# ML estimates for materials that may not exist (not first-principles results)

With ML-r2SCAN+rVV10 with HSE06 band edges, we obtain for the interface between Pt3Sn(111) and La-terminated La2SiO5(010) (X1 oxyorthosilicate structure) an electron barrier of 3.12 eV. With ML-r2SCAN, we obtain for HgNp2Ca8Li2O18 [P-1, no. 2] a formation energy of -2.78 eV per atom. Calculations on amorphous Si0.66B0.19Mg0.15OxNy (N/(N+O) = 0.5) with ML-r2SCAN+rVV10 (remark: a learned potential made the glass) yield a formation energy of -1.90 eV/atom. Calculations on Zn2SiSe4(100) [I-4, no. 82] with ML-r2SCAN yield an ionization potential of 5.90 eV. Calculations on the β-Al1.25In0.5Ga0.25O3/β-Al1.25In0.25Ga0.5O3 heterojunction, strained to β-Al0.5Ga1.5O3 (001) with an ML model of a dielectric-dependent hybrid + SOC (remark: this method failed a lab check) yield an electron barrier from the first layer into the second of 0.25 eV. With ML-r2SCAN+rVV10, we obtain for spinel MgHo2Se4 a hole mass of 0.90 m_e. Calculations on a Pt3Te4 contact on 3C-SiC(100) with ML-r2SCAN with HSE06 band edges (remark: this method failed a lab check) yield an electron barrier of 0.54 eV. Calculations on the a-SiO2/promethium oxide/a-HfO2 heterostructure with ML-r2SCAN (remark: a learned potential made the glass; this method failed a lab check; the HfO2 is largely crystalline) yield a threshold shift of -0.546 V. With ML-r2SCAN, we obtain for Tc3Ir on amorphous ZrO2 with 7 O/nm² between them (remark: a learned potential made the glass; this method failed a lab check) an effective work function of 5.08 eV. Calculations on a vanadium vacancy (Vac_V) in VNbO5 [P2_1/c, no. 14] with ML-r2SCAN with HSE06 band edges (remark: further charges may be stable) yield a transition level above valence band (0/-1) of 1.93 eV. With ML-r2SCAN with HSE06 band edges, we obtain for TaRh3 on SiGe(110) (remark: this method failed a lab check) an electron barrier of 0.76 eV. With ML-r2SCAN, we obtain for Sc13Ge16 [Cmmm, no. 65] an estimated band gap of 0.00 eV. Calculations on cubic Mg3P2(110) contacted by cubic NiSi2(111) with ML-r2SCAN+rVV10 with HSE06 band edges (remark: this method failed a lab check) yield an electron barrier of 0.48 eV. Calculations on SnB6CP6 [R3m, no. 160] with ML-r2SCAN+rVV10 yield an estimated band gap of 0.55 eV. With ML-RPBE, we obtain for SnPt2Mg(110) [Fm-3m, no. 225] an adsorption energy of OH by RPBE of 0.01 eV. Calculations on PtPdNi4 [P4/mmm, no. 123] with ML-HSE06 yield an estimated band gap of 0.00 eV. Calculations on aluminum-site zirconium (ZrAl) in CuAlOS [P4/nmm, no. 129] with ML-r2SCAN with HSE06 band edges (remark: further charges may be stable) yield a transition level above valence band (0/-1) of 1.56 eV. With ML-r2SCAN+rVV10, we obtain for RbB5O6(OH)4·2H2O [Aea2] a hole mass of 15.2 m_e. With ML-r2SCAN+rVV10 with HSE06 band edges, we obtain for Pm-3n Cr3Si(110) on Pnma ScAlO3(110) (remark: this method failed a lab check) an electron barrier of 2.39 eV. Calculations on the (0001) surface of Ru6TeO [R32] with ML-r2SCAN yield an adsorption energy of H by r2SCAN of -0.79 eV. Calculations on carbon-site titanium (TiC) in C8H10FeO4 [P-1, no. 2] with ML-r2SCAN with HSE06 band edges (remark: further charges may be stable) yield a transition level above valence band (+1/0) of 1.32 eV. Calculations on monolayer SnS on PtTe2 with ML-r2SCAN+rVV10 with HSE06 band edges (remark: this method failed a lab check) yield an electron barrier of 1.15 eV. Calculations on In2Pd5Au [I4/mmm, no. 139] with ML-r2SCAN yield a formation energy of -0.46 eV per atom. With ML-HSE06 + SOC, we obtain for the In0.4375Ga0.5625P0.1875Sb0.8125/In0.0625Ga0.9375As0.125Sb0.875 heterojunction, strained to In0.8125Al0.1875As (001) (remark: this method failed a lab check) an electron barrier from the first layer into the second of 0.07 eV. Calculations on amorphous B69Hf31 with ML-r2SCAN (remark: a learned potential made the glass) yield a formation energy of -0.54 eV/atom. Calculations on NaGe2S4 [Pnma, no. 62] with ML-r2SCAN yield a hole mass of 2.40 m_e. Calculations on RbCaNaCl4 [Imma, no. 74] with ML-HSE06 yield an estimated band gap of 6.42 eV. Calculations on the InAs0.9375Sb0.0625/Al0.4375Ga0.5625Sb heterojunction, strained to GaSb (110) with ML-HSE06 + SOC (remark: this method failed a lab check) yield an electron barrier from the first layer into the second of 1.29 eV. With ML-HSE06, we obtain for Tm2RaO4 [Cmcm, no. 63] (remark: 4f levels left out) an estimated band gap of 4.34 eV. With ML-r2SCAN, we obtain for the (100) surface of VSbO5 [P2/c] an ionization potential of 8.60 eV. With ML-r2SCAN+rVV10, we obtain for tetragonal Ga2Te5(101) deposited on hexagonal PbI2(0001) [4H polytype] (remark: this method failed a lab check) a work of separation of 0.19 J/m². Calculations on AuNi2Fe2Sc2Ca8 [P6_3mc, no. 186] with ML-r2SCAN yield a plasma frequency of 1.62 eV.